# Estimates from a network trained on simulations for possibly hypothetical materials (not simulated directly)

With ML-r2SCAN+U and HSE06, we obtain for LaCrO4 (I4_122) an optical dielectric constant of 4.0.
With ML-r2SCAN+rVV10 with HSE06 band edges, we obtain for Sb2Te(0001) on Cu2CdSiSe4(110) (remark: this method failed a lab check) a barrier height Φ_Bn of 0.8 eV.
Calculations on amorphous Sn51Zn28W21 oxide with ML-r2SCAN with HSE06's shift (remark: a learned potential made the glass; this method failed a lab check) yield an estimated Tauc optical gap of 3.4 eV.
With ML-HSE06 + SOC, we obtain for the Si0.375Ge0.625–Ge0.875Sn0.125 heterointerface (substrate: Si(001)) (remark: this method failed a lab check) a CBM of Ge0.875Sn0.125 relative to Si0.375Ge0.625 of 0.0 eV.
With ML-hybrid DFT (HSE06), we obtain for Te-As-Ge glass (18 at.% As and 13 at.% Ge, balance Te) (remark: a learned potential made the glass) an estimated bandgap without tail states of 1.3 eV.
With ML-DFT (r2SCAN), we obtain for Rb2ZnSnTe6S5 (I-42m) a high-frequency dielectric constant ε_∞ (r2SCAN) of 7.3.
With ML-r2SCAN+rVV10, we obtain for Mg2HgSe3(10-12) (P-3m1) an ionization energy of 5.4 eV.
With ML-DFT (r2SCAN), we obtain for Na3Ag3W2O6F6 (R-3) (at 300 K) a lattice thermal conductivity without isotope scattering of 0.8 W/m·K.
With ML-DFT (r2SCAN), we obtain for Mg2CaSe3(010) (Cc) an ionization energy of 5.9 eV.
With ML-DFT (r2SCAN), we obtain for amorphous Ge20Se60Te20 (remark: a learned potential made the glass) a static k value of 11.
Calculations on amorphous Si57Co26Sr17 oxide with ML-r2SCAN+rVV10 (remark: a learned potential made the glass) yield a density (d) of 3.3 g/cm³.
With ML-HSE06 + SOC, we obtain for the GaAs–In0.125Al0.875As0.5625Sb0.4375 heterointerface (substrate: Al0.125Ga0.875Sb(001)) (remark: this method failed a lab check) a CBM of In0.125Al0.875As0.5625Sb0.4375 relative to GaAs of 0.9 eV.